Estimated by a model fitted to DFT

According to ML-predicted HSE06, lithium replacing a hafnium atom paired with tantalum on the hafnium site in monoclinic HfO2 has a fixed-charge binding energy for Li_Hf(-1) + Ta_Hf(+1) → Li_Hf–Ta_Hf(0) of 0.43 eV.
According to estimated HSE06, the Ga-on-Si substitution immediately neighbouring one Ge atom in place of a host C atom in 4H-SiC has a binding energy with the Fermi level at the conduction band's bottom of -0.2 eV.
At the ML-HSE06 level, the S_O-Zn_In complex in bixbyite In2O3 [Ia-3] shows a binding energy (attraction positive) for S_O(+4) + Zn_In(+1) → S_O–Zn_In(+5) of 3.9 eV.
According to ML-estimated HSE06, niobium in place of one aluminum atom paired with a Sc_Al substitution in wurtzite AlN [P63mc] has a neutral-state association energy of 0.31 eV.